Predictions of a model fitted to DFT for possibly hypothetical materials (not first-principles results).

ML-r2SCAN shifted to the HSE06 gap predicts that ordered K0.875Na0.125Si [Pa-3] has an efficiency of an ideal solar cell 0.5 μm thick by direct absorption of 17.3 %.